Surrogate-model predictions

## I-42m Cu2ZnGeS4(110) on Fm-3m Cs2PbCl6(110)
ML-estimated r²SCAN+rVV10 results
ideal work of separation: 0.26 J/m2

## CaSO4(100) (Cmcm)/Li2S(111) (Fm-3m) junction
ML-estimated r²SCAN+rVV10 results
ideal work of separation: 0.38 J/m2

## As(0001) (R-3m)/Cu2SnTe3(101) (Imm2) junction
ML-estimated r²SCAN+rVV10 results
ideal work of separation: 0.51 J/m2

## CaHCl(001) (P4/nmm)/C(100) (Fd-3m) junction
ML-estimated r²SCAN+rVV10 results
ideal work of separation: 0.59 J/m2

## Pa-3 PdSb2(111) on Fddd TiSi2(111)
ML-estimated r²SCAN+rVV10 results
ideal work of separation: 2.19 J/m2

## TaB(010) (Cmcm)/YSi(010) (Cmcm) junction
ML-estimated r²SCAN+rVV10 results
ideal work of separation: 2.85 J/m2

## V(100) (Im-3m)/IrAs3(100) (Im-3) junction
ML-estimated r²SCAN+rVV10 results
remark: this method failed a lab check: work of separation
ideal work of separation: 4.06 J/m2

## Pnma Nb2C(100) on Pm-3m MgPd(110)
ML-estimated r²SCAN+rVV10 results
ideal work of separation: 2.55 J/m2

## InTe(111) (Fm-3m)/PdSb2(111) (Pa-3) junction
ML-estimated r²SCAN+rVV10 results
ideal work of separation: 1.77 J/m2

## CoF2(100) (P4_2/mnm)/KLuS2(10-11) (R-3m) junction
ML-estimated r²SCAN+rVV10 results
ideal work of separation: 0.9 J/m2

## Mo5Ge3(100) (I4/mcm)/ErSb(100) (Fm-3m) junction
ML-estimated r²SCAN+rVV10 results
ideal work of separation: 1.75 J/m2

## P-6m2 MoC(10-10) on P4mm BaTiO3(210)
ML-estimated r²SCAN+rVV10 results
remark: this method failed a lab check: work of separation
ideal work of separation: 1.64 J/m2

## P6/mmm HfB2(10-11) on P42/mnm RuO2(100)
ML-estimated r²SCAN+rVV10 results
ideal work of separation: 3.9 J/m2

## Al(111) (Fm-3m)/Cs2TeBr6(111) (Fm-3m) junction
ML-estimated r²SCAN+rVV10 results
remark: this method failed a lab check: work of separation
ideal work of separation: 0.44 J/m2

## TiW(100) (Fd-3m) [bcc (100)]/LuPd(110) (Pm-3m) junction
ML-estimated r²SCAN+rVV10 results
ideal work of separation: 2.83 J/m2

## Pm-3n V3Sn(100) on I41/amd TbVO4(110)
ML-estimated r²SCAN+rVV10 results
remark: this method failed a lab check: work of separation
ideal work of separation: 2.15 J/m2